All results below come from a machine-learned surrogate that estimates what the named method would give; none is a calculation or measurement. Some random noise has been added.

For Te on a host lattice site with an interstitial Cl atom as its nearest neighbour in silicon, the binding energy (energy released when two neutral defects form a neutral pair) expected from ML-HSE06 is 0.23 eV.
Property: attachment energy (one extra neutral interstitial joining a neutral cluster, positive if bound); system: the defect in silicon made by adding an interstitial N atom to a vacant site bordered by one Zn in substitutional positions; ML-HSE06 value: 4.39 eV.
Result for the Nb3Ir/Si(111) heterointerface hosting the Te_Si substitutional defect (remark: an idealized interface), ML-r2SCAN level, interface segregation energy: -1.8 eV.
If ML-HSE06 is used for an interstitial H atom trapped by a dopant-vacancy complex of composition Si3V in Ge (remark: all defects neutral), the resulting interstitial trapping energy is 1.9 eV.
The ML-HSE06 neutral-pair binding energy for a defect pair in germanium with a single Ag interstitial next to one Fe atom in an interstitial position is 1.02 eV.
According to ML-HSE06, the pair binding strength (energy by which the neutral pair lies below its separate neutral constituents) for the nearest-neighbour configuration of As at a site normally held by O and a single vanadium interstitial in α-Al2O3 equals about 5.4 eV.
The predicted interstitial trapping energy (energy before capture minus energy after, neutral charge states throughout) for the complex formed when the Cu_i defect joins a dopant-vacancy complex of composition P4V in Si, using ML-HSE06, is 3.62 eV.
Within ML-HSE06, the neutral-pair binding energy for N on the O sublattice adjacent to Ag occupying one Ge site in rutile GeO2 comes to 0.7 eV.
ML-HSE06 predicts the trapping energy (energy released when the neutral cluster binds one more neutral interstitial) for an extra Ti atom between lattice sites bound to a single MgV defect in silicon to be about 2.62 eV.
Property: binding energy; system: monolayer WS2 with the Cu adatom sitting right next to the Hf adatom (remark: all defects neutral); ML-HSE06 value: 1.03 eV.
The impurity-modified work of separation obtained with ML-r2SCAN+rVV10 for Cu(001) on TiSi-ended Mn5Si3-type Ti5Si3(10-11) with O at 4.1 atoms per nm² where the two meet (remark: this method has passed no lab check, and failed one on pairs that react) is about 2.4 J/m2.
ML-r2SCAN puts the segregation energy (dopant energy at the best interface site minus that inside the semiconductor) for the Mn interstitial in the interfacial region of amorphous ZrO1.71N0.19/SiGe3(001) (remark: an idealized interface; a learned potential made the glass) at about -0.81 eV.
Our ML-r2SCAN estimate of the minimum segregation energy (interface minus semiconductor interior, at the most favourable site) for YGe on SiGe(001) with a single Ta interstitial at the interface (remark: an idealized interface) is -2.4 eV.
What does ML-r2SCAN give for the relaxed separation energy per unit area of an overlayer of W(110) on rock salt-type MgO(001) with Ti at a coverage of 1/2 ML at the buried interface (remark: not checked against measurements)? 0.8 J/m2.
